Rough figures, taken from calculations and perturbed at random

| crystal | space group | case | theory | activation energy for migration (along [0 0 1]) [eV] |
|---|---|---|---|---|
| GeO2 | P3121 | interstitially diffusing Br in charge state -1, α-quartz | approximate HSE06 | 0.1 |